These calculated values have been blurred a little, so none is exact

approximate DFT-HSE06 run on bixbyite In2O3 (Ia-3), C on O's site (remark: C_O(+6) may not be converged; the host may rearrange around C_O(+4)) finished: (4+/6+) thermodynamic transition level below the conduction band edge = 1.41 eV